MnCoRhSn (F-43m), Co and Rh on each other's sites, charge: 0
functional: ML-r2SCAN
formation energy of a pair of neighbouring anti-site defects: 0.28 eV

Pd, dilute-limit Ca incorporation
functional: ML-r2SCAN
ΔH_sol (elemental solute reference): -1.88 eV

SnTiO4 (I41/a), neutral O vacancy, O-rich
functional: ML-HSE06
formation energy: 3.91 eV

BaHf₀.₂₅Ti₀.₇₅O₃/KTaO₃, pseudomorphic on LaScO₃(001)
functional: an ML model of a dielectric-dependent hybrid + spin-orbit coupling
remark: this method failed a lab check
VBM of BaHf₀.₂₅Ti₀.₇₅O₃ relative to KTaO₃: 0.08 eV

Ta (110)/Nb₂O₅ (110)
functional: ML-r²SCAN+rVV10 with HSE06 band edges
n-SBH: 0.22 eV

SrGa₂F₈ (C2/m, no. 12)
functional: ML-r2SCAN
electron effective mass m*: 0.55 m₀

AlAs0.5625P0.4375/Al0.0625Ga0.9375P on Al0.4375Ga0.5625P(001)
functional: ML-HSE06 + spin-orbit coupling
remark: this method failed a lab check
CBM of Al₀.₀₆₂₅Ga₀.₉₃₇₅P relative to AlAs₀.₅₆₂₅P₀.₄₃₇₅: 0.50 eV

Ra₄Bi₂O₉ (P2₁/c, no. 14)
functional: ML-r2SCAN
heat of formation: -2.03 eV atom⁻¹

C₁₈H₁₆N₄Ni (C2/c, no. 15)
functional: ML-r²SCAN+rVV10
heat of formation: 0.01 eV atom⁻¹

CuSi₂P₃ (Cc, no. 9), Al_Si
functional: ML-HSE06
remark: further charges may be stable
(-1/0) CTL above the VBM: 0.04 eV

(0001)-oriented Rh₃CuAu₂ surface (P-3m1, no. 164)
functional: ML-r2SCAN
work function φ: 5.08 eV

LaMg₄Ga₃ (P4/mmm, no. 123)
functional: ML-r2SCAN
K0: 55 GPa

(131)-oriented Ti₂B₃ surface (Cmcm, no. 63)
functional: ML-r2SCAN
energy of sulfur adsorption with the regularized-restored SCAN (r²SCAN) functional: -3.15 eV

BeO (10-10) [P6₃mc] on top of V₂O₅ (001) [P2₁/m]
functional: ML-r²SCAN+rVV10
remark: this method failed a lab check
interfacial work of separation: 0.38 J m⁻²

Be2Ni2BPC (P21)
functional: ML-r2SCAN
K0: 191 GPa

FeB₄O₇ (P2₁/m, no. 11)
functional: ML-r²SCAN+U and HSE06
ε∞: 3.12